These calculated values have been blurred a little, so none is exact.

Evaluating the electron Schottky barrier shift Δφ_Bn for the B dopant occupying the Ge position surrounded by 4 Ti and 3 Si within amorphous Ti0.33(Si,Ge)0.67 in contact with Si0.5Ge0.5 (site 4 of sample 2) with approximate r2SCAN (VASP, relaxed) gives -0.1 eV.
The value we adopt for the approximate PBE0 binding energy E_b ((Mg_Hf–Mg_Hf)′′ from Mg_Hf′′ + Mg_Hf^×, positive = bound) of the Mg_Hf–Mg_Hf pair in monoclinic hafnium(IV) oxide (P21/c) is 0.4 eV.
Entry for the N_P–V_P pair in zinc-blende gallium monophosphide (F-43m) (remark: N_P–v_P can rearrange into a lower defect): approximate DFT-HSE06 trap level E_t − E_v (+3/+1) = about 0.52 eV.
This section concerns the Na_Sr–V_O pair in tetragonal strontium titanium trioxide (I4/mcm) (remark: sensitive to the host's soft mode; the perfect host can distort, which the reference lacks), whose binding energy E_b (neutral pair from neutral constituents, positive = bound) in approximate DFT-HSE06 is 3.0 eV.
Modelling N on O's site next to a vacancy of Al in θ-Al2O3 (C2/m) (remark: N_O–v_Al(+4) may not be converged; N_O–v_Al can rearrange into a lower defect) with approximate DFT-HSE06, one finds that the trap depth E_c − E_t (+4/+3) is about 6.14 eV.
The approximate DFT-HSE06 value of the energy to move the impurity from the Si0.25Ge0.75 interior to the germanium interior for the Ge/Si0.25Ge0.75(001) heterojunction with an interfacial Ge or Si atom replaced by P (sheet concentration of 1.59×10¹⁴ atoms/cm²) (remark: the alloy is an ordered stand-in) is -0.01 eV.
The table lists the approximate PBE0 trap level E_t − E_v (+6/+4) for the Ga_Zr–N_O pair in monoclinic zirconium(IV) oxide (P21/c) (remark: Ga_Zr–N_O(+6) may not be converged) as 0.53 eV.
System: Si on In's site next to Si on In's site in zinc-blende InP (F-43m); functional: approximate DFT-r2SCAN; relative energy of the most stable configuration found at 5.91 Å separation (q = +2, closest pair set to zero): -0.33 eV.
With exchange and correlation described by approximate DFT-HSE06, the E_mig along [0 0 1] for He_i migration in hafnium(IV) oxide (Pca21, polar orthorhombic, charge state 0) is about 1.38 eV.
The approximate DFT-HSE06 prediction for the interfacial segregation energy relative to bulk In0.5Ga0.5As of an interstitial copper atom at the interface of In0.5Al0.5As grown on (001)-oriented In0.5Ga0.5As (sheet concentration of 1.44×10¹⁴ atoms/cm²) is 0.08 eV.
What does approximate r2SCAN+rVV10 with HSE06 band edges give for the ΔE_v (film relative to the substrate) of the Pnma thorium disulfide (011)/R-3c Ba3W2O9(01-12) interface? about 2.4 eV.
Approximate DFT-HSE06 energy of segregation from the silicon interior to the interface for substitutional In on Ge or Si sites at the Si0.75Ge0.25/Si(001) interface (sheet concentration of 1.69×10¹⁴ atoms/cm²) (remark: the alloy is an ordered stand-in): -0.20 eV.
For the In0.25Al0.75Sb/In0.125Al0.3125Ga0.5625Sb heterojunction grown on GaSb(001), the approximate HSE06+SOC ΔE_v (first layer relative to the second layer) is -0.14 eV.
Checked the approximate DFT-HSE06 binding energy E_b (neutral pair from neutral constituents, positive = bound) for the C_P–H_i pair in cubic indium monophosphide (F-43m) and got about 3.17 eV.
Entry for a (10-13) grain boundary in Ru with S in hole 1 and S in hole 3: approximate DFT-r2SCAN grain boundary segregation energy per defect = about -1.8 eV.
The value we adopt for the approximate DFT-r2SCAN trap level E_t − E_v (+2/+1) of the Mn_Ga–Ga_i pair in hexagonal gallium mononitride (remark: Mn_Ga–Ga_i(+2) has rearranged away from the named sites; Mn_Ga–Ga_i(+1) has rearranged away from the named sites) is 2.1 eV.
